Approximate values from a learned model (not calculations):

Crystal; Symmetry; System; Functional; Remark; Ionization energy [eV]
monoclinic Hf3Hg2O8; P21/m; (100) slab; ML-r²SCAN; -; 6.5
orthorhombic AuBaLaS3; Cmcm; (001) slab; ML-r²SCAN; -; 4.7
monoclinic scandium tantalate; P21; (10-1) slab; ML-r²SCAN; -; 7.3
hexagonal Ca2NaSbTe; P63/mmc; (11-20) slab; ML-r²SCAN+rVV10; -; 3.5
ZnCaO2; I-42d; (110) surface; ML-r²SCAN; -; 4.6
orthorhombic nickel niobate; Pbcn; (101) slab; ML-r²SCAN; -; 6.6
rhombohedral HoKS2; R-3m; (0001) slab; ML-r²SCAN+rVV10; 4f levels left out; 2.1
tetragonal MgO6TeTi; P42nm; (100) slab; ML-r²SCAN+rVV10; -; 8.2